Surrogate-model predictions

formula & method & work of separation (WoS) [J m⁻²] \\
\hline
P63/mmc PtSb(10-11) on Fm-3m Al(110) & ML-predicted r2SCAN+rVV10 & 2.92 \\